Approximate values from a learned model for known or invented materials (not first-principles results):

ML-DFT-HSE06 gives the (102) Al₂CTe surface (space group I4̄2d) (from the bulk band edges) an ionization potential of 5.5 eV.

ML-DFT-HSE06 predicts that v_Sb in SbFeNiO₅ (space group P2₁/c) (remark: further charges may be stable) has a transition level above valence band (0/-1) of 1.4 eV.